## Mg6LaO8 (Fm-3m, cubic), pair of La_Mg and Mg_La antisite defects, charge: 0
ML-r2SCAN meta-GGA results
formation energy of a pair of neighbouring anti-site defects: 1.17 eV

## WO2 (P42/mnm, tetragonal), pair of W_O and O_W antisite defects, charge: 0
ML-r²SCAN+U results
formation energy of a pair of neighbouring anti-site defects: 12.16 eV

## SrBeF4 (Pnma), F and Sr on each other's sites, charge: 0
ML-r2SCAN meta-GGA results
formation energy of a pair of neighbouring anti-site defects: 6.00 eV

## NaGaWO5 (C2/c, monoclinic), pair of W_Na and Na_W antisite defects, charge: 0
ML-r2SCAN meta-GGA results
formation energy of a pair of neighbouring anti-site defects: 4.04 eV

## BaAgSb (P63/mmc, hexagonal), pair of Ag_Sb and Sb_Ag antisite defects, charge: 0
ML-r²SCAN+rVV10 results
formation energy of a pair of neighbouring anti-site defects: 2.39 eV

## Ni3Zn (Pm-3m, cubic), pair of Ni_Zn and Zn_Ni antisite defects, charge: 0
ML-r2SCAN meta-GGA results
formation energy of a pair of neighbouring anti-site defects: 0.25 eV

## Nb3C (P6322, hexagonal), pair of Nb_C and C_Nb antisite defects, charge: 0
ML-r2SCAN meta-GGA results
formation energy of a pair of neighbouring anti-site defects: 6.39 eV

## Sr3Rh4Ge4 (R-3m, rhombohedral), pair of Ge_Rh and Rh_Ge antisite defects, charge: 0
ML-r2SCAN meta-GGA results
formation energy of a pair of neighbouring anti-site defects: 1.88 eV

## BaAlGe (I41md), Al and Ge on each other's sites, charge: 0
ML-r2SCAN meta-GGA results
formation energy of a pair of neighbouring anti-site defects: 0.30 eV

## SrCa3Ag8 (C2221, orthorhombic), pair of Sr_Ag and Ag_Sr antisite defects, charge: 0
ML-r2SCAN meta-GGA results
formation energy of a pair of neighbouring anti-site defects: 1.35 eV

## YNiSi2 (Cmcm), Ni and Si on each other's sites, charge: 0
ML-r2SCAN meta-GGA results
formation energy of a pair of neighbouring anti-site defects: 0.84 eV

## Hf2Ti3Ge4 (P21/c, monoclinic), pair of Hf_Ti and Ti_Hf antisite defects, charge: 0
ML-r2SCAN meta-GGA results
formation energy of a pair of neighbouring anti-site defects: 0.44 eV

## Mn2Au2O5 (P2/c, monoclinic), pair of Mn_Au and Au_Mn antisite defects, charge: 0
ML-r²SCAN+U results
formation energy of a pair of neighbouring anti-site defects: 1.57 eV

## BiRu3 (Pm-3m), Ru and Bi on each other's sites, charge: 0
ML-r2SCAN meta-GGA results
formation energy of a pair of neighbouring anti-site defects: 1.39 eV

## Ag2InGaSe4 (I-4), Ga and In on each other's sites, charge: 0
ML-r2SCAN meta-GGA results
formation energy of a pair of neighbouring anti-site defects: 0.06 eV

## Rh3SiB (P21/m, monoclinic), pair of Si_Rh and Rh_Si antisite defects, charge: 0
ML-r2SCAN meta-GGA results
formation energy of a pair of neighbouring anti-site defects: 2.83 eV